None of the values below was calculated or measured; each is a machine-learned estimate of what the named method would yield. Some random noise has been added.

In this work, the defect-pair binding energy (all species neutral, positive for attraction) for the 1NN complex of one As atom in place of a host Mo atom with one Li atom adsorbed on the sheet in single-layer MoTe2 at the estimated HSE06 level is 1.64 eV.
When the (H_i–Co_i) defect complex in bromellite (beryllium monoxide) is treated with estimated HSE06, the Eb for neutral pair from neutral constituents (positive if bound) is 0.83 eV.
[estimated HSE06] The binding energy (neutral defects, isolated defects minus complex) for the Ag–W complex (Ag_i–W_i) in θ-aluminum(III) oxide is about 0.3 eV.
For the binding energy (positive if they attract) (between neutral defects) for As on O's site next to H on O's site in alpha-quartz GeO2 (P3121), the estimated HSE06 value is 0.83 eV.
